Rough figures, taken from calculations and perturbed at random.

This section concerns Si on Hf's site next to Si on Hf's site in HfO2 (Pca21), whose (0/2-) charge transition level above the VBM in approximate DFT (r2SCAN) is about 4.0 eV.
The n-SBH for R-3m Bi(0001) on R-3c LaAlO3(01-12) (remark: this method failed a lab check: a barrier's change between two metals on one substrate), according to approximate r2SCAN+rVV10 with HSE06 band edges, is 2.73 eV.
With approximate r2SCAN+rVV10 with HSE06 band edges, the ΔE<sub>c</sub> (film relative to the substrate) for orthorhombic TiP<sub>2</sub>S<sub>6</sub>(100) on top of cubic AlP(100) is -0.63 eV.
Approximate DFT (r2SCAN) puts the metastable (2+/+) charge transition level above the VBM for a substitutional C impurity at the N site adjacent to a substitutional Li impurity at the Al site in 2H-aluminum nitride (remark: C_N–Li_Al(+2) has rearranged away from the named sites; C_N–Li_Al can rearrange into a lower defect) at about 1.71 eV.
We report the approximate hybrid DFT (HSE06) metastable (+/0) charge transition level below the CBM for a substitutional N impurity at the O site adjacent to a substitutional Si impurity at the Zr site in baddeleyite (zirconia) as about 2.55 eV.
Going by approximate hybrid DFT (HSE06), the (+/0) charge transition level below the CBM for C on N's site next to C on N's site in BN (F-43m) should be 5.0 eV.
Approximate DFT (r2SCAN) diffusion activation energy Q for vacancy-mediated Co diffusion on the Cu sublattice in fcc copper: 1.99 eV.
Based on approximate DFT (r2SCAN), the ΔE<sub>seg</sub> (bulk Si → interface) for In substituting for Ge or Si at the Si/Si<sub>0.75</sub>Ge<sub>0.25</sub>(001) interface (1.66×10¹⁴ atoms/cm²) (remark: the alloy is an ordered stand-in) is estimated at -0.15 eV.
Evaluating the metastable (4+/3+) charge transition level below the CBM for a substitutional S impurity at the O site adjacent to a Hf vacancy defect in monoclinic hafnium oxide (remark: the host may rearrange around S_O–v_Hf(+4); S_O–v_Hf can rearrange into a lower defect) with approximate hybrid DFT (HSE06) gives 1.41 eV.
Checked the approximate DFT (r2SCAN) (+/-) charge transition level above the VBM for a substitutional Hf impurity at the Si site adjacent to the Li interstitial in alpha-quartz silica (remark: the host may rearrange around Hf_Si–Li_i(-1)) and got 5.71 eV.
For the (0/2-) charge transition level above the VBM for a substitutional Mg impurity at the Hf site adjacent to a substitutional Sn impurity at the Hf site in monoclinic hafnium oxide (No. 14), the approximate PBE0 value is 1.85 eV.
For a system consisting of substitutional B on Ge or Si sites at the Ge/Si<sub>0.25</sub>Ge<sub>0.75</sub>(001) interface (0.79×10¹⁴ atoms/cm²) (remark: the alloy is an ordered stand-in), the approximate DFT (r2SCAN) ΔE<sub>seg</sub> (bulk Ge → interface) is about 0.0 eV.
The short answer is that the approximate DFT (r2SCAN) E<sub>bind</sub> of the vacancy-impurity complex (attractive if > 0) for vacancy-mediated Au diffusion on the Mo sublattice in bcc molybdenum is about 0.73 eV.
The approximate r2SCAN with HSE06 band edges functional places the p-SBH for Sr<sub>3</sub>Ir in contact with amorphous Al<sub>2</sub>O<sub>3</sub> (remark: a learned potential made the glass; doubtful) at about 5.0 eV.
Based on approximate DFT (r2SCAN), the energy to transfer the dopant from the GaN interior to the interface for Al<sub>0.25</sub>Ga<sub>0.75</sub>N on GaN(0001) with Cu incorporated interstitially at the interface (2.85×10¹⁴ atoms/cm²) is estimated at -0.08 eV.
We consider S substituting for Ge or Si at the Si/Si<sub>0.75</sub>Ge<sub>0.25</sub>(001) interface (1.66×10¹⁴ atoms/cm²) (remark: the alloy is an ordered stand-in), for which the approximate DFT (r2SCAN) energy to transfer the dopant from the Si<sub>0.75</sub>Ge<sub>0.25</sub> interior to the interface is about -0.01 eV.
For the p-SBH of the cubic LaMg(110)/cubic ErAuSn(110) interface (remark: this method failed a lab check: a barrier's change between two metals on one substrate; 4f levels left out), approximate r2SCAN+rVV10 with HSE06 band edges yields about 0.1 eV.
Note that the approximate r2SCAN+rVV10 with HSE06 band edges ΔE<sub>c</sub> (top layer relative to the bottom layer) for monolayer SbI<sub>3</sub> stacked on monolayer MoTe<sub>2</sub> is about -0.29 eV.
